Calculated results with some random noise added

Task: estimate the approximate DFT-r2SCAN result for migration of the Ge interstitial in 4H-silicon carbide (q = +2).
Answer: migration barrier in the (0 0 1) plane 1.79 eV